Values estimated by a neural network for known or invented materials (not calculations)

rhombohedral RbYS2(10-14) with a cubic ZnGa2O4(100) overlayer, coincidence cell 2
functional: ML-r2SCAN+rVV10 with HSE06 band edges
conduction offset (film less substrate): -1.11 eV

YTaCo4 (F-43m, cubic)
functional: ML-r²SCAN
spin polarisation at Fermi level: 0 %

CsNa3PbO4 (P-1)
functional: ML-r2SCAN shifted to the HSE06 gap
refractive index at 589 nm: 1.92

Fm-3m Co2FeAl(111) on R-3m Sb2Te3(0001)
functional: ML-r2SCAN+rVV10 with HSE06 band edges
remark: this method failed a lab check
hole barrier: 0.35 eV